{"formula": "Fr7CuPb8", "sg": "Pa-3, cubic", "xc": "ML-r2SCAN+rVV10", "enthalpy of formation [eV/atom]": -0.27}
{"formula": "amorphous SiO2/HfO2 with an oxide layer of 75% W and 25% Mg", "xc": "ML-r²SCAN", "remark": "a learned potential made the glass; this method failed a lab check; the HfO2 is largely crystalline", "threshold voltage shift ΔV_th [V]": -0.194}
{"formula": "Pd2TiMg", "sg": "P4/mmm, tetragonal", "xc": "ML-r²SCAN", "unscreened plasma frequency [eV]": 4.77}
{"formula": "Mn8Sb16O33", "sg": "Pm, monoclinic", "xc": "ML-r2SCAN+U", "modulus of elasticity in shear [GPa]": 24.0}
{"formula": "Hf3Ta electrode on a-Al2O3", "xc": "ML-r²SCAN", "remark": "a learned potential made the glass; this method failed a lab check", "effective workfunction Φ_eff [eV]": 3.66}
{"formula": "Si0.09375Ge0.90625/Si0.90625Sn0.09375, pseudomorphic on Si0.75Ge0.25(001)", "xc": "ML-HSE06 + SOC", "remark": "this method failed a lab check", "barrier height for holes going from Si0.09375Ge0.90625 to Si0.90625Sn0.09375 [eV]": 0.57}
{"formula": "inverse perovskite Ba3GeO", "sg": "Pnma, orthorhombic", "case": "(100) slab, from the bulk band edges", "xc": "ML-HSE06", "E_vac − E_VBM [eV]": 1.77}
{"formula": "Sr2PbZrO6", "sg": "P2_1/c, monoclinic", "xc": "ML-r²SCAN", "modulus of elasticity in shear [GPa]": 72}
{"formula": "(Tc,La)O_x-inserted amorphous SiO2/HfO2 (inserted cations: 50% Tc, 50% La)", "xc": "ML-r²SCAN", "remark": "a learned potential made the glass; this method failed a lab check; the HfO2 is largely crystalline", "threshold voltage shift ΔV_th [V]": -0.450}
{"formula": "amorphous Ta48Hf39Sr13 oxide", "xc": "ML-r2SCAN with HSE06's shift", "remark": "a learned potential made the glass; this method failed a lab check", "estimated Tauc bandgap E_g [eV]": 4.91}
{"formula": "YNi4Sn6", "sg": "I-42m, tetragonal", "xc": "ML-r²SCAN", "remark": "without LO-TO splitting", "maximum zone-center phonon frequency (no LO-TO splitting) [1/cm]": 235}
{"formula": "Li4CoSbO6", "sg": "C2, monoclinic", "xc": "ML-r2SCAN+U", "electron effective mass [m₀]": 6.3}
{"formula": "melt-quenched amorphous yttrium scandium tantalum zirconium oxynitride (Y0.8Sc0.08Ta0.08Zr0.04O1.328N0.181)", "xc": "ML-r2SCAN+rVV10", "remark": "a learned potential made the glass", "formation energy [eV/atom]": -3.50}
{"formula": "melt-quenched amorphous Si0.43Y0.43Ba0.14Ox", "xc": "ML-r2SCAN+rVV10", "remark": "a learned potential made the glass", "formation energy [eV/atom]": -3.45}
{"formula": "1:2 ordered perovskite Ba3MgNb2O9", "case": "H in an interstitial position (H(i))", "xc": "ML-r2SCAN with HSE06 band edges", "remark": "further charges may be stable", "(+/0) CTL above the VBM [eV]": 3.90}
{"formula": "La3Si4", "sg": "Immm, orthorhombic", "xc": "ML-r²SCAN", "mean linear CTE at 300 K [ppm/°C]": 10.9}
{"formula": "Mg7Zn16Cd8FeP32", "sg": "P1, triclinic", "xc": "ML-PBEsol", "B_0 [GPa]": 75}
{"formula": "melt-quenched amorphous Sb0.71S0.16Se0.13", "xc": "ML-r2SCAN+rVV10", "remark": "a learned potential made the glass", "tensile modulus [GPa]": 27.2}
{"formula": "β-Al1.5Ga0.5O3/β-Al0.5In0.5GaO3, pseudomorphic on β-AlGaO3(−201)", "xc": "an ML model of a dielectric-dependent hybrid + SOC", "remark": "this method failed a lab check", "barrier height for holes going from β-Al1.5Ga0.5O3 to β-Al0.5In0.5GaO3 [eV]": -0.87}
{"formula": "K2NaLiNi2O4", "sg": "C2/c", "xc": "ML-r2SCAN+U", "modulus of elasticity in shear [GPa]": 21.6}
{"formula": "Fe3Y electrode on a-HfO2", "xc": "ML-r²SCAN", "remark": "a learned potential made the glass; this method failed a lab check", "effective workfunction Φ_eff [eV]": 3.45}
{"formula": "film of ZrTe(10-10) on HfO2(001) (Pbca)", "xc": "ML-r2SCAN+rVV10 with HSE06 band edges", "remark": "this method failed a lab check", "E_c − E_F at the interface [eV]": 2.00}
{"formula": "CdAlSiAs3", "sg": "Cm", "case": "(100) surface", "xc": "ML-r2SCAN+rVV10", "E_vac − E_VBM [eV]": 5.23}
{"formula": "TiSe5", "sg": "Cmcm, orthorhombic", "xc": "ML-r2SCAN+rVV10", "remark": "without LO-TO splitting", "maximum zone-center phonon frequency (no LO-TO splitting) [1/cm]": 344}